Surrogate-model predictions

crystal & symmetry & system & functional & remark & result \\
\hline
sapphire (Al2O3) & - & Ga_O–Ca_Al pair & ML-predicted HSE06 & - & binding energy (positive if they attract) (Ca_Al(0) + Ga_O(+5) → Ca_Al–Ga_O(+5)) 2.86 eV \\
4H-SiC & P63mc & N_i–Fe_i pair & ML-HSE06 & - & binding energy (positive if they attract) (Fe_i(+1) + N_i(+1) → Fe_i–N_i(+2)) 0.9 eV \\
InP (indium phosphide) & - & Si_In–Mn_In pair & estimated HSE06 & shallow levels aren't counted & transition level above valence band (+1/0) 0.23 eV \\
beta-Ga2O3 & C2/m & C on O's site next to interstitial Fe & surrogate HSE06 & - & binding energy (positive if they attract) (C_O(+4) + Fe_i(+1) → C_O–Fe_i(+5)) -1.32 eV \\
GaAs (gallium arsenide) & - & Ge_Ga–Ag_Ga pair & ML-predicted HSE06 & - & binding energy (positive if they attract) (Fermi level at the conduction band's bottom) 0.59 eV \\
diamond-cubic C & - & diffusion of C-site As via C vacancies, charge state +2 & surrogate HSE06 & - & migration barrier 9.12 eV \\
GaN (gallium nitride) & - & O_i–Cd_Ga pair & ML-predicted HSE06 & shallow levels aren't counted & transition level above valence band (-1/-3) 3.01 eV \\
ZrO2 & P21/c & Na migration by the interstitial mechanism, monoclinic, charge +1 & estimated r2SCAN & - & migration barrier 2.32 eV \\
MgO (magnesium oxide) & - & Pt interstitial migration, charge state 0 & ML-estimated r2SCAN & - & migration barrier 0.88 eV \\
hcp Ti & - & diffusion of Ti-site Mn via Ti vacancies & ML-predicted r2SCAN & - & migration barrier 0.69 eV \\
diamond cubic Si & Fd-3m & In on Si's site next to Ta on Si's site & ML-HSE06 & - & binding energy (positive if they attract) (In_Si(-1) + Ta_Si(+1) → In_Si–Ta_Si(0)) 0.77 eV \\
2H-MoS2 & - & H_i–Y_Mo pair & ML-estimated HSE06 & - & binding energy (positive if they attract) (between neutral defects) 1.8 eV \\
rhombohedral AlLaO3 & - & Ni interstitial migration, charge state +3 & ML-estimated r2SCAN & - & migration barrier 2.72 eV \\
anatase (TiO2) & - & P_O–Be_Ti pair & ML-HSE06 & - & binding energy (positive if they attract) (Be_Ti(-2) + P_O(+5) → Be_Ti–P_O(+3)) 3.07 eV \\
zircon-type HfSiO4 & - & B_Si–As_O pair & ML-predicted HSE06 & - & binding energy (positive if they attract) (Fermi level at the conduction band's bottom) -0.05 eV \\
BN & P63/mmc & Al migration by the interstitial mechanism, hexagonal, charge -1 & estimated HSE06 & - & migration barrier 0.48 eV \\
ZnO (zinc oxide) & - & La_Zn–Al_Zn pair & ML-predicted HSE06 & - & binding energy (positive if they attract) (Fermi level at the valence band's top) -0.38 eV \\
polar orthorhombic HfO2 & Pca21 & Be_i–Ag_Hf pair & ML-predicted HSE06 & - & binding energy (positive if they attract) (Ag_Hf(-3) + Be_i(+2) → Ag_Hf–Be_i(-1)) 2.1 eV \\
CdTe (cadmium telluride) & - & I_Te–Cl_Te pair & ML-predicted HSE06 & - & binding energy (positive if they attract) (Cl_Te(+1) + I_Te(+1) → Cl_Te–I_Te(+2)) -0.13 eV \\
cubic CaF2 (calcium fluoride) & Fm-3m & V_Ca–C_F pair & ML-estimated HSE06 & - & binding energy (positive if they attract) (C_F(+3) + v_Ca(-2) → C_F–v_Ca(+1)) 4.33 eV \\
zincblende BAs & - & Cr interstitial migration, charge state +1 & ML-predicted HSE06 & - & migration barrier 2.13 eV \\
AlN (aluminum nitride) & - & La_Al–I_N pair & ML-predicted HSE06 & - & binding energy (positive if they attract) (I_N(0) + La_Al(0) → I_N–La_Al(0)) 0.59 eV \\
beta-Si3N4 & P63/m & Mg_Si–As_N pair & ML-HSE06 & - & binding energy (positive if they attract) (As_N(0) + Mg_Si(-2) → As_N–Mg_Si(-2)) -0.13 eV \\
bromellite (BeO) & - & Li_i–Si_Be pair & surrogate HSE06 & shallow levels aren't counted & transition level above valence band (-1/-3) 8.45 eV \\
HfZrO4 & Pc & Cd on Hf's site next to interstitial Co, an ordered alloy & ML-HSE06 & - & binding energy (positive if they attract) (Fermi level at mid-gap) 1.21 eV \\
α-quartz SiO2 & - & As interstitial migration, charge state +3 & surrogate HSE06 & - & migration barrier 0.56 eV \\
ceria (CeO2) & Fm-3m & H_i–Cl_O pair & ML-HSE06 & - & binding energy (positive if they attract) (Fermi level at mid-gap) 0.24 eV \\
zincblende SiGe & F-43m & C_i–S_Si pair, ordered arrangement of the alloy atoms & ML-HSE06 & - & binding energy (positive if they attract) (Fermi level at the conduction band's bottom) 1.65 eV \\
α-quartz GeO2 & - & V_Ge–La_Ge pair & estimated HSE06 & - & binding energy (positive if they attract) (La_Ge(-1) + v_Ge(0) → La_Ge–v_Ge(-1)) 2.75 eV \\